Fm-3m Cu(110) on Fm-3m CaO(100)
functional: ML-r²SCAN+rVV10 with HSE06 band edges
remark: this method failed a lab check
n-type barrier height: 2.15 eV

Fm-3m NbC(100) on F-43m GaAs(110)
functional: ML-r²SCAN+rVV10 with HSE06 band edges
remark: this method failed a lab check
n-type barrier height: 0.84 eV

trigonal Ta2C(0001) on top of triclinic CaGe2O5(10-1), lattice match 3
functional: ML-r²SCAN+rVV10 with HSE06 band edges
remark: this method failed a lab check
n-type barrier height: 1.11 eV

Pnma SrRuO3(100) on C2/c CaGa4O7(100)
functional: ML-r²SCAN+rVV10 with HSE06 band edges
remark: this method failed a lab check
n-type barrier height: 1.38 eV